crystal  symmetry  theory  imaginary part of the interband dielectric function at 1 eV
GaCoCuPPd4Pb  R-3  ML-r²SCAN  37
SrPd2Sb2  P21/m  ML-r²SCAN  31